Rough figures, taken from calculations and perturbed at random

| compound | system | functional | result |
|---|---|---|---|
| 4H-SiC | interstitial C and substitutional Sc on the Si site side by side | approximate HSE06 | transition level above valence band (-1/-2) 1.83 eV |
| polar orthorhombic HfO2 | C on O's site next to Ta on Hf's site | approximate HSE06 | binding energy (positive if they attract) (C_O(+2) + Ta_Hf(+1) → C_O–Ta_Hf(+3)) 0.73 eV |
| Hf0.5Zr0.5O2 in hafnia's polar orthorhombic form, with Hf and Zr in alternate (001) planes | substitutional Sc on the Hf sublattice next to Ta replacing a Hf atom | approximate HSE06 | E_B (neutral) 4.17 eV |